Estimates from a network trained on simulations for possibly hypothetical materials (not calculations).

compound & space group & theory & interband imaginary permittivity ε″ at 0.75 eV \\
\hline
YCu$_4$Ti$_6$ intermetallic & P$\bar{6}$m2 & ML-r2SCAN meta-GGA & 54 \\
Sn$_2$Sb$_2$Se$_5$ & P$\bar{3}$m1 & ML-r2SCAN+rVV10 & 17.8 \\
TiPdMoCr intermetallic & R$\bar{3}$m & ML-r2SCAN meta-GGA & 62 \\
Zr$_{15}$Nb$_7$Fe$_{21}$Mo$_7$ intermetallic & Pc & ML-r2SCAN meta-GGA & 65 \\
Rh$_6$In$_5$Al intermetallic & Cmmm & ML-r2SCAN meta-GGA & 19.8 \\
calcium nickel germanide CaNi$_5$Ge$_2$ & Immm & ML-r2SCAN meta-GGA & 56 \\
TiRuIrPt & Pmmm & ML-r2SCAN meta-GGA & 38.2 \\
zinc mercury arsenide Zn$_4$Hg$_2$As$_3$ & R3m & ML-r2SCAN meta-GGA & 5.4 \\
PtPdAu$_6$ intermetallic & P$\bar{6}$m2 & ML-r2SCAN meta-GGA & 21.9 \\
Sb$_3$Te$_2$Se$_2$ & C2/m & ML-r2SCAN+rVV10 & 22.1 \\
ordered Ba$_2$Sn$_{1.5}$Ge$_{1.5}$PdPt$_4$ & P3m1 & ML-r2SCAN meta-GGA & 34.5 \\
TiNb4Ni6As4P4 & P-6m2 & ML-r2SCAN meta-GGA & 38.7 \\
V5W4Mn & Pm & ML-r2SCAN meta-GGA & 58 \\
CoPd$_2$Cu intermetallic & P4mm & ML-r2SCAN meta-GGA & 54 \\
HfVIr$_2$ intermetallic & Fm$\bar{3}$m & ML-r2SCAN meta-GGA & 44.4 \\
iridium silicide Ir$_5$Si$_6$ & C2 & ML-r2SCAN meta-GGA & 14.8 \\
SrNiTiIn$_5$ intermetallic & Imm2 & ML-r2SCAN meta-GGA & 40.9 \\
Cu$_{15}$ZnIr$_4$ intermetallic & P4/mmm & ML-r2SCAN meta-GGA & 56 \\
YIrSiAl & P3m1 & ML-r2SCAN meta-GGA & 18.9 \\
LaHgCuAl intermetallic & R3m & ML-r2SCAN+rVV10 & 35.1 \\
lanthanum gold silicide La$_3$Au$_2$Si$_2$ & Cm & ML-r2SCAN meta-GGA & 37.2 \\
Hf$_3$Ta$_6$Cu$_8$Ni$_4$Ge$_{12}$ & I4mm & ML-r2SCAN meta-GGA & 36.3 \\
La2YNi2Sc2N3 & I4/mmm & ML-r2SCAN meta-GGA & 18.5 \\
Sc$_5$Tl$_6$ intermetallic & I4/mmm & ML-r2SCAN meta-GGA & 47.9 \\
rhodium gallium silicide Rh$_2$GaSi & P4/mmm & ML-r2SCAN meta-GGA & 25.2 \\
Zn$_5$Cu$_6$Bi$_3$Au$_9$ intermetallic & P6$_3$/mmc & ML-r2SCAN meta-GGA & 86 \\
LaAlSnBi intermetallic & Pmm2 & ML-r2SCAN meta-GGA & 49.6 \\
SrV$_2$Co$_2$Rh$_6$Au$_4$ & Imm2 & ML-r2SCAN meta-GGA & 58 \\
Ru4RhPt & C2/m & ML-r2SCAN meta-GGA & 124 \\
YPt$_4$In$_6$ intermetallic & I$\bar{4}$2m & ML-r2SCAN meta-GGA & 13.2 \\
ZrMg2Ga3 & P6/mmm & ML-r2SCAN meta-GGA & 34.4 \\
La4Mg2Ni7Ir8 & I4/mcm & ML-r2SCAN meta-GGA & 57 \\